Q: What does ML-r2SCAN give for Ni with Bi in solid solution (600 K)?
A: The grain boundary segregation free energy is -1.2 eV.

Task: estimate the ML-r2SCAN result for Ta with Zr in solid solution (750 K).
Answer: grain boundary segregation free energy -0.5 eV

Q: What does ML-r2SCAN give for Mo with Cd in solid solution (900 K)?
A: The grain boundary segregation free energy is -1.0 eV.

Q: What does ML-r2SCAN give for Pd with Be in solid solution (550 K)?
A: The grain boundary segregation free energy is -0.5 eV.

Task: estimate the ML-r2SCAN result for Ag with Tc in solid solution (400 K).
Answer: grain boundary segregation free energy 0.0 eV

Task: estimate the ML-r2SCAN result for Cu with In in solid solution (850 K).
Answer: grain boundary segregation free energy -0.5 eV

Task: estimate the ML-r2SCAN result for Ru with P in solid solution (550 K).
Answer: grain boundary segregation free energy -1.4 eV

Task: estimate the ML-r2SCAN result for Al with Rh in solid solution (800 K).
Answer: grain boundary segregation free energy -0.5 eV

Q: What does ML-r2SCAN give for Ni with Zn in solid solution (750 K)?
A: The grain boundary segregation free energy is -0.2 eV.

Task: estimate the ML-r2SCAN result for Cu with Tl in solid solution (850 K).
Answer: grain boundary segregation free energy -0.7 eV

Task: estimate the ML-r2SCAN result for Pd in Mo at 600 K.
Answer: grain boundary segregation free energy -1.2 eV

Task: estimate the ML-r2SCAN result for Cu with Ti in solid solution (800 K).
Answer: grain boundary segregation free energy -0.4 eV

Q: What does ML-r2SCAN give for Ru with Y in solid solution (600 K)?
A: The grain boundary segregation free energy is -1.1 eV.

Task: estimate the ML-r2SCAN result for Li in Au at 550 K.
Answer: grain boundary segregation free energy -0.1 eV

Q: What does ML-r2SCAN give for Al with P in solid solution (550 K)?
A: The grain boundary segregation free energy is -0.6 eV.

Task: estimate the ML-r2SCAN result for As in Rh at 650 K.
Answer: grain boundary segregation free energy -0.9 eV

Task: estimate the ML-r2SCAN result for Al with Cl in solid solution (700 K).
Answer: grain boundary segregation free energy -1.4 eV

Q: What does ML-r2SCAN give for Ru with O in solid solution (900 K)?
A: The grain boundary segregation free energy is -1.4 eV.

Task: estimate the ML-r2SCAN result for I in Ag at 600 K.
Answer: grain boundary segregation free energy -0.6 eV

Q: What does ML-r2SCAN give for Ti with Ba in solid solution (600 K)?
A: The grain boundary segregation free energy is -0.6 eV.

Q: What does ML-r2SCAN give for Ni with Y in solid solution (450 K)?
A: The grain boundary segregation free energy is -1.7 eV.

Q: What does ML-r2SCAN give for Ag with K in solid solution (850 K)?
A: The grain boundary segregation free energy is -0.8 eV.

Task: estimate the ML-r2SCAN result for S in Ru at 900 K.
Answer: grain boundary segregation free energy -1.6 eV

Task: estimate the ML-r2SCAN result for H in Mo at 800 K.
Answer: grain boundary segregation free energy -0.8 eV

Task: estimate the ML-r2SCAN result for Mg in Co at 500 K.
Answer: grain boundary segregation free energy -0.5 eV

Q: What does ML-r2SCAN give for Ag with Hg in solid solution (900 K)?
A: The grain boundary segregation free energy is -0.1 eV.

Task: estimate the ML-r2SCAN result for Ru with Pd in solid solution (600 K).
Answer: grain boundary segregation free energy -0.4 eV

Task: estimate the ML-r2SCAN result for Cu with Au in solid solution (700 K).
Answer: grain boundary segregation free energy -0.3 eV

Task: estimate the ML-r2SCAN result for Ti with Mg in solid solution (550 K).
Answer: grain boundary segregation free energy -0.2 eV

Task: estimate the ML-r2SCAN result for Co with Hg in solid solution (600 K).
Answer: grain boundary segregation free energy -0.7 eV

Task: estimate the ML-r2SCAN result for W with Bi in solid solution (900 K).
Answer: grain boundary segregation free energy -2.3 eV

Q: What does ML-r2SCAN give for Cu with Li in solid solution (850 K)?
A: The grain boundary segregation free energy is -0.2 eV.